Within ML-r²SCAN, orthorhombic F₆GaIMgO (101) (space group Ima2) is found to have an ionisation energy of 7.24 eV.
Within ML-r²SCAN, orthorhombic AlAsSZn (space group Pmn2₁) (temperature: 300) is found to have an isotope-pure κ_ph at room temperature, averaged over directions (BTE, r2SCAN) of 16.6 W m⁻¹ K⁻¹.
Within ML-r²SCAN, Cs2BaBeH6 (space group Cmc21) is found to have a ΔH_f of -0.38 eV/atom.
The (111) surface of HgGaGeI (space group Pmma) was studied in ML-r2SCAN+rVV10, where its ionisation energy equals 5.06 eV.
Within ML-r2SCAN+rVV10 with HSE06 band edges, a film of R-3m MgAl₂Se₄(0001) on F-43m InP(111)A, lattice match 2 is found to have a valence band offset (film relative to the substrate) of -1.07 eV.
The point defect Asᵢ in monoclinic As₃GaIn₂ (space group Cc) was studied in ML-HSE (remark: further charges may be stable), where its charge-state transition level (0/-1) referenced to the VBM equals 0.80 eV.
V2Nb5 (space group I4/mmm) was studied in ML-r²SCAN, where its plasma energy equals 6.13 eV.
an amorphous SiO₂–HfO₂ dielectric stack incorporating a layer of B–Tl–O with cation fractions of 75% B and 25% Tl was studied in ML-r²SCAN (remark: a learned potential made the glass; this method failed a lab check; the HfO2 is largely crystalline), where its threshold voltage shift equals -0.649 V.
SnAs2O4 (space group I-42m) was studied in ML-r2SCAN+rVV10, where its predicted band gap E_g equals 2.62 eV.
Within ML-r2SCAN with HSE06 band edges, the point defect Vac_Br in orthorhombic barium bromate (space group Fdd2) (in the growth that favours it most) (remark: further charges may be stable) is found to have a defect formation enthalpy with the Fermi energy at midgap of 2.82 eV.
Within ML-r²SCAN, the (100) surface of Cu3Au4Ge4 (space group Immm) is found to have a workfunction of 4.73 eV.
Within ML-HSE06 on a learned potential's paths, Li vacancy migration in orthorhombic AsLiO₄Sr (space group Pna2₁) (ion charge: 2, path: the easiest) is found to have a migration barrier E_m of 0.68 eV.
Within ML-r²SCAN, an Al₃La electrode on a-Al₂O₃, interfacial oxygen 2 nm⁻² (remark: a learned potential made the glass; this method failed a lab check) is found to have an eWF of 3.49 eV.
Within ML-DD-RSH-CAM, the point defect Vac_N in monoclinic Ce₃La₂N₆ (space group C2/m) (remark: further charges may be stable) is found to have a charge-state transition level (+1/0) referenced to the VBM of 1.90 eV.
glassy La₀.₄₇Al₀.₃₇Si₀.₁₁Mg₀.₀₅O₁.₅₃ was studied in ML-HSE (remark: a learned potential made the glass), where its predicted band gap (tail states included) equals 5.25 eV.
Within ML-r²SCAN, the Li/β-Ga₂O₃(100) interface is found to have an interfacial energy per unit area (γ_int) of -6.17 J m-2.